Machine-learning estimates.

Task: estimate the ML-DFT-r2SCAN result for PdV₂S₆ [P4₂/mnm].
Answer: largest atomic moment 1.0 μB

Task: estimate the ML-DFT-r2SCAN result for W₅PdRh₄ [P4/mmm].
Answer: elastic constant (C12) 116 GPa

Q: What does ML-r²SCAN shifted to the HSE06 gap give for BeInLaS4 [I-4]?
A: The refractive index at 589 nm is 2.6.

Q: What does ML-DFT-r2SCAN give for PaNb44 [I4/mmm]?
A: The volume is 18 Å³/atom.

Q: What does ML-r²SCAN and r²SCAN+rVV10 give for BaHgSnSe₄ [Ama2]?
A: The electronic polarisability is 34 Å³ per formula unit.

Task: estimate the ML-DFT-r2SCAN result for Sr2MgZn2 [C2/m].
Answer: reflectance (550 nm) 68 %

Task: estimate the ML-r²SCAN+rVV10 result for Ba₅Co₄MnO₁₄ [P2₁].
Answer: universal anisotropy index 0.26

Q: What does ML-DFT-r2SCAN give for Sc₄NTe₃ [Cmmm]?
A: The width of hyperbolic range is 0.00 eV.